Rough figures, taken from calculations and perturbed at random.

With the approximate HSE06 functional, the (0/1+) CTL above the VBM for a Ge vacancy defect neighboring P on the Ge site in zinc-blende Si0.5Ge0.5 (alloy in an ordered configuration) (remark: P_Ge–v_Ge(+1) can rearrange into a lower defect; P_Ge–v_Ge(0) can rearrange into a lower defect; P_Ge–v_Ge can rearrange into a lower defect) works out to 0.09 eV.
Next is Ti on the Hf site in baddeleyite-type HfO2, where approximate r²SCAN puts the (1−/0) CTL above the VBM at about 2.70 eV.
Within the approximate HSE06 approximation, the (2+/3+) CTL above the VBM for a substitutional S impurity neighboring a substitutional P impurity in diamond (C) (remark: P_C–S_C(+3) may not be converged) takes the value 1.5 eV.
Method: approximate r²SCAN; property: (1+/2+) CTL above the VBM; structure: Si on Hf's site next to W on Hf's site in HfZrO4 (Pc, an ordered alloy); value: 2.44 eV.
For reference, the approximate r²SCAN (1+/3+) CTL above the VBM for a Te vacancy defect neighboring Al on the Zn site in ZnTe (remark: Al_Zn–v_Te can rearrange into a lower defect) is about 0.3 eV.
For a system consisting of F on the O site neighboring C on the Si site in low quartz (SiO2), the approximate HSE06 (1−/0) CTL above the VBM is about 6.6 eV.
Our approximate r²SCAN estimate of the (0/1+) CTL above the VBM for C on N's site in Si2N2O (Cmc21) is -0.41 eV.
Our approximate r²SCAN estimate of the (1−/1+) CTL above the VBM for interstitial O neighboring interstitial H in Ge (remark: at or just beyond a band edge in HSE06) is 0.44 eV.
[approximate r²SCAN] The (1−/0) CTL above the VBM for interstitial C neighboring a substitutional Pt impurity in Si (remark: Pt_Si–C_i(0) can rearrange into a lower defect; the host may rearrange around Pt_Si–C_i(0); Pt_Si–C_i can rearrange into a lower defect) is about 0.58 eV.
The approximate HSE06 functional places the (2−/1−) CTL above the VBM for a substitutional Mg impurity neighboring a substitutional Ge impurity in diamond (C) at about 5.3 eV.
